| Compound | Symmetry | Functional | Largest electromechanical coupling k_t² [%] |
|---|---|---|---|
| K6BeO4 | P63mc, hexagonal | ML-r2SCAN | 0.46 |
| Cs2NaSb4As9 | Amm2, orthorhombic | ML-r2SCAN+rVV10 and r2SCAN | 0.80 |
| AgMg2GaS4 | I-42m, tetragonal | ML-r2SCAN | 1.21 |
| RbYSiS4 | P212121, orthorhombic | ML-r2SCAN+rVV10 and r2SCAN | 0.00 |